Estimated by a model fitted to DFT

When an interstitial K atom adjacent to Sn on the Hf site in baddeleyite-type hafnia is calculated with ML-estimated HSE06 hybrid DFT (remark: shallow levels aren't counted), the charge-state transition level (+/−) referenced to the VBM is 4.25 eV.

When Ti on the Ga site adjacent to Nb on the Ga site in beta-gallium(III) oxide (space group C2/m) is calculated with estimated HSE06 hybrid DFT (remark: shallow levels aren't counted), the charge-state transition level (2+/+) referenced to the VBM is 3.09 eV.

When Mo on the Zr site adjacent to In on the Zr site in monoclinic zirconium dioxide is calculated with ML-predicted HSE06 hybrid DFT (remark: shallow levels aren't counted), the charge-state transition level (−/2−) referenced to the VBM is 4.7 eV.

We ran ML-HSE06 hybrid DFT on P on the C site adjacent to Mo on the C site in 4H-silicon carbide (remark: shallow levels aren't counted) and found that its charge-state transition level (0/−) referenced to the VBM is 3.12 eV.

When Al on C's site next to interstitial O in C (space group Fd-3m) is calculated with estimated HSE06 hybrid DFT (remark: shallow levels aren't counted), the charge-state transition level (−/3−) referenced to the VBM is 4.68 eV.